Surrogate-model predictions

- 4H-SiC, Bi_Si-In_C pair: ML-HSE06 (remark: shallow levels aren't counted) +1/0 thermodynamic level below the CBM 2.01 eV
- HfO2, +1 state of diffusing B interstitials, polar orthorhombic: ML-predicted HSE06 migration enthalpy 1.26 eV
- In2O3, As_O-V_O pair [+1], bixbyite: ML-predicted r2SCAN diffusion barrier 2.54 eV
- InGaZnO4 in P2/m, complex of a Lu atom occupying a Zn site and a vacancy on the O site, an ordered alloy: ML-estimated HSE06 charge-neutral pair binding energy -0.11 eV
- 2H-WSe2, substitutional gallium on the selenium sublattice paired with nitrogen in place of one selenium atom: ML-HSE06 binding energy (positive if they attract) (Ga_Se(0) + N_Se(-1) → Ga_Se–N_Se(-1)) 0.38 eV
- HfZrO4 in Pc, calcium at a hafnium site next to lanthanum substituting for zirconium, an ordered alloy: estimated HSE06 binding energy (positive if they attract) (Ca_Hf(0) + La_Zr(0) → Ca_Hf–La_Zr(0)) 0.67 eV
- quartz (SiO2) in P3221, Cd on Si's site next to Nb on Si's site: ML-HSE06 binding energy (positive if they attract) (Cd_Si(-1) + Nb_Si(+1) → Cd_Si–Nb_Si(0)) 1.54 eV
- MoS2, P on interstitial sites carrying total charge +1, bulk 2H: surrogate r2SCAN migration barrier 0.89 eV
- β-Ga2O3, Ga on O's site next to In on Ga's site: ML-predicted HSE06 (remark: shallow levels aren't counted) transition level above valence band (+3/+1) 2.51 eV
- zinc-blende GaSb, +2 state of Sr_Ga + V_Ga complex: ML-r2SCAN migration enthalpy 1.98 eV
- rutile SnO2 in P42/mnm, complex of Al on the Sn sublattice and Ca on the Sn sublattice at nearest-neighbour separation: surrogate HSE06 binding energy at E_F = the valence band's top 0.89 eV
- anatase TiO2, complex of indium substituting for titanium and interstitial iron: surrogate HSE06 pair binding energy at total charge +2 0.43 eV
- wurtzite AlN, Se_N-Na_i complex: ML-HSE06 (remark: shallow levels aren't counted) location of ε(+1/0) above the valence band edge 4.66 eV
- CuAu-I ordered InGaAs2 in P-4m2, empty As lattice site directly beside Sn occupying one Ga site, an ordered alloy: ML-HSE06 binding energy (positive if they attract) (Sn_Ga(+1) + v_As(+1) → Sn_Ga–v_As(+2)) 0.27 eV
- wurtzite GaN in P63mc, interstitial Mn next to interstitial N: ML-estimated HSE06 (remark: shallow levels aren't counted) +1/0 level relative to the VBM 2.41 eV
- monoclinic ZrO2, B on Zr's site next to Be on Zr's site: ML-HSE06 binding energy (positive if they attract) (between neutral defects) 1.38 eV
- tetragonal SnO, Mg on the Sn site beside substitutional B on the Sn sublattice: ML-predicted HSE06 pair binding energy at total charge +1 0.34 eV
- diamond cubic Si, Ga-on-Si substitution in the first coordination shell of substitutional Pd on the Si site: ML-predicted HSE06 defect-pair binding energy for Ga_Si(-1) + Pd_Si(0) → Ga_Si–Pd_Si(-1) 0.38 eV
- zinc-blende ZnS, nearest-neighbour configuration of substitutional Sn on the Zn site and Y on the Zn sublattice: ML-estimated HSE06 binding energy for Sn_Zn(0) + Y_Zn(-1) → Sn_Zn–Y_Zn(-1) 0.88 eV
- zinc-blende InP, Cd on In's site next to Ti on In's site: estimated HSE06 binding energy (positive if they attract) (Cd_In(-1) + Ti_In(0) → Cd_In–Ti_In(-1)) 0.04 eV
- zinc-blende GaAs, nearest-neighbour pair of a single Cl interstitial and a single O atom replacing As: estimated HSE06 E_B (neutral) 2.08 eV
- zinc-blende ZnSe, interstitial Pd atoms with charge +2: ML-HSE06 diffusion barrier 0.61 eV
- MgO in Fm-3m, rhenium migration by the vacancy mechanism, rock-salt, on Mg's site, paired with a vacancy of Mg, charge -2: ML-HSE06 long-range migration barrier 2.75 eV
- CaF2 in Fm-3m, O occupying one F site directly beside C occupying one F site: surrogate HSE06 (remark: shallow levels aren't counted) position of the -2/-3 level above the VBM 7.42 eV
- tetragonal SrTiO3, C_O-C_Ti pair: ML-HSE06 E_B (neutral) 1.96 eV
- GeO2, -6 state of Be_Ge bound to a nearest-neighbour Ge vacancy, rutile: ML-predicted r2SCAN kinetic barrier to long-range diffusion 2.26 eV
- B3 AlAs, Cd_Al substitution next to fluorine substituting for arsenic: surrogate HSE06 binding energy, neutral complex from neutral partners 2.13 eV
- wurtzite BeO, Ti on Be's site next to a vacancy of O: surrogate HSE06 fixed-charge binding energy (q = -2) 4.21 eV
- bixbyite Y2O3, complex of Be substituting for Y and an extra, interstitial O atom: ML-predicted HSE06 binding energy for all-neutral constituents 0.99 eV
- cubic BAs in F-43m, Mo_B-Zr_B complex: estimated HSE06 binding energy (positive if they attract) (Fermi level at mid-gap) 0.07 eV
- Cu2O in Pn-3m, C(i) [+4], cuprite: estimated r2SCAN migration barrier 1.21 eV
- cubic Sc2O3 in Ia-3, nearest-neighbor pair of a Cu interstitial and La replacing a Sc atom: ML-HSE06 (remark: shallow levels aren't counted) transition level above valence band (+1/-1) 4.9 eV